Estimated by a model fitted to DFT

film of HfB12(111) on Ag3Sn(100) / ML-predicted r²SCAN+rVV10 / work of separation 2.1 J m-2
Pm-3m SrTl(110) on I4/mmm OsAl2(001) / ML-predicted r²SCAN+rVV10 (remark: this method failed a lab check: work of separation) / work of separation 1.7 J m-2